crystal  space group  method  remark  estimated bandgap energy [eV]
Bi2TaO5  P-1  ML-r²SCAN+rVV10  -  0.00
KPaOSe2  P21/m  ML-r²SCAN+rVV10  -  1.94
C₃Nb₄S₂  R3̄m  ML-r²SCAN+rVV10  -  0.00
IrLaSr  Pnma  ML-r²SCAN+rVV10  -  0.00
Sm4Mn2V2CoMo2C4  P4mm  ML-r²SCAN+rVV10  4f levels left out  0.00
MgCd11Zn4Te16  I-42m  ML-r²SCAN+rVV10  -  1.34
MnNb₄Ru₃  P4/mmm  ML-r²SCAN  -  0.00
N₂₉NbSc₇Tm₃₅  P3̄m1  ML-r²SCAN  4f levels left out  0.00
BO₄V  P3  ML-r²SCAN+U  -  3.06
Ag₇Br₂₄Pd₂Rb₇  R3̄m  ML-r²SCAN+rVV10  -  0.00
O₄P₂Se  Fd3̄m  ML-r²SCAN  -  3.84
La₂NaO₆Ru  Pc  ML-r²SCAN  -  1.49